Estimated by a model fitted to DFT

Q: What does ML-predicted HSE06 give for Ge on the Si site next to Te on the O site in zircon (ZrSiO₄)?
A: The E_bind ((Ge_Si-Te_O)[2-] formed from Ge_Si[2-] + Te_O[0], isolated defects minus complex) is 1.06 eV.

Task: estimate the estimated r2SCAN result for Seᵢ diffusion in α-quartz GeO₂ (q = +1).
Answer: migration barrier 0.83 eV